orthorhombic LiNbO4Rb2 (#36)
functional: ML-r2SCAN
elastic constant C33: 53 GPa